# Properties predicted by machine learning for possibly hypothetical materials (not simulated directly)

1. In0.5Al0.3125Ga0.1875As/In0.125Al0.75Ga0.125As0.5625Sb0.4375 on InP(001): ML-HSE06+SOC (remark: this method failed a lab check) hole barrier from the first layer into the second -0.23 eV
2. In0.5625Al0.4375As0.875P0.125–Al0.75Ga0.25As0.8125P0.1875 heterointerface, strained to InAs0.125P0.875 (001): ML-HSE06+SOC (remark: this method failed a lab check) hole barrier from the first layer into the second -0.03 eV
3. Ga0.6875In0.3125Sb–Al0.375In0.625As heterointerface, strained to InAs (001): ML-HSE06+SOC (remark: this method failed a lab check) hole barrier from the first layer into the second 0.82 eV
4. indium arsenide–In0.625Ga0.375As0.8125Sb0.1875 heterointerface, strained to InAs (001): ML-HSE06+SOC (remark: this method failed a lab check) hole barrier from the first layer into the second -0.23 eV
5. cadmium selenide–In0.1875Al0.8125As0.5Sb0.5 heterointerface, strained to In0.875Al0.125As (001): ML-HSE06+SOC (remark: this method failed a lab check) hole barrier from the first layer into the second -0.93 eV
6. Al0.1875Ga0.8125As0.0625P0.9375–Ge0.25Si0.75 heterointerface, strained to Ge (110): ML-HSE06+SOC (remark: this method failed a lab check) hole barrier from the first layer into the second -0.46 eV
7. aluminum antimonide–Ga0.875Al0.125Sb heterointerface, strained to In0.875Al0.125As (001): ML-HSE06+SOC (remark: this method failed a lab check) hole barrier from the first layer into the second -0.39 eV
8. In0.25Ga0.75As0.25P0.75–AlSb0.375P0.625 heterointerface, strained to GaP0.75Sb0.25 (001): ML-HSE06+SOC (remark: this method failed a lab check) hole barrier from the first layer into the second -0.34 eV
9. AlP0.875As0.125–gallium arsenide heterointerface, strained to In0.125Al0.875As (001): ML-HSE06+SOC (remark: this method failed a lab check) hole barrier from the first layer into the second -0.82 eV
10. Ga0.25In0.75As–AlSb0.75As0.25 heterointerface, strained to GaSb (001): ML-HSE06+SOC (remark: this method failed a lab check) hole barrier from the first layer into the second -0.01 eV
11. Sn0.03125Si0.96875–Ge0.0625Si0.9375 heterointerface, strained to Si0.5Ge0.5 (001): ML-HSE06+SOC (remark: this method failed a lab check) hole barrier from the first layer into the second 0.00 eV
12. Ga0.25In0.75As–AlSb0.5625As0.4375 heterointerface, strained to In0.3125Al0.6875Sb (001): ML-HSE06+SOC (remark: this method failed a lab check) hole barrier from the first layer into the second 0.08 eV
13. GaAs0.9375P0.0625/In0.125Ga0.875As0.1875P0.8125 on GaAs(001): ML-HSE06+SOC (remark: this method failed a lab check) hole barrier from the first layer into the second 0.24 eV
14. Ga0.9375In0.0625Sb–Hg0.125Cd0.8125Mg0.0625S0.9375Se0.0625 heterointerface, strained to GaSb (110): ML-HSE06+SOC (remark: this method failed a lab check) hole barrier from the first layer into the second 1.75 eV
15. In0.8125Al0.1875As/AlP0.125Sb0.875 on InP(001): ML-HSE06+SOC (remark: this method failed a lab check) hole barrier from the first layer into the second -0.36 eV
16. Ga0.8125In0.1875As–Ga0.8125Al0.1875As heterointerface, strained to AlAs (001): ML-HSE06+SOC (remark: this method failed a lab check) hole barrier from the first layer into the second 0.18 eV